trigonal Mg₃HgCN₄ in P3₂; ML-r2SCAN+rVV10; bulk modulus K 96 GPa
Si₂₅.₅Al₈.₄Y₄.₂O₄₆.₅N₁₅.₅ glass; ML-r2SCAN+rVV10 (remark: a learned potential made the glass); E-modulus 121 GPa
amorphous Mg48Sr35Si17 oxide; ML-r2SCAN meta-GGA (remark: a learned potential made the glass); per-atom formation energy -2.99 eV atom⁻¹
triclinic Ni₁₂B₃P (11̄1) surface in P1; ML-RPBE; workfunction 4.72 eV
Ti8Pt in C2/m; ML-r2SCAN meta-GGA; bulk modulus K 126 GPa
tetragonal strontium beryllium phosphide (SrBe₂P₂) in I4/mmm, Al_{Sr} defect; ML-r2SCAN with HSE06 band edges (remark: further charges may be stable); acceptor ionization energy (0/1−) 1.11 eV
benitoite-type BaTiSi₃O₉(0001)/hexagonal WS₂(0001) heterojunction; ML-r2SCAN+rVV10 with HSE06 band edges; band offset VBM(film) − VBM(substrate) -2.62 eV
orthorhombic titanium germanide (TiGe₃) in Pmmn, (012) face; ML-r2SCAN meta-GGA; workfunction 4.49 eV
orthorhombic Na₆Be₂Ga₉Si₃B₄ in Pmm2; ML-r2SCAN meta-GGA; formation energy -0.09 eV atom⁻¹
Se-Ge-Te glass (12 at.% Ge and 3 at.% Te, balance Se); ML-r2SCAN with HSE06's shift (remark: a learned potential made the glass; this method failed a lab check); estimated E_g (Tauc) 1.52 eV
GaAs/GaP, pseudomorphic on InP(001); ML-HSE06+SOC (remark: this method failed a lab check); band offset VBM(first layer) − VBM(second layer) 0.21 eV
orthorhombic cesium lithium gallium sulfide (Cs₂Li₃GaS₄) in Ibam; ML-r2SCAN meta-GGA; effective mass of a hole (m*_h) 1.95 m0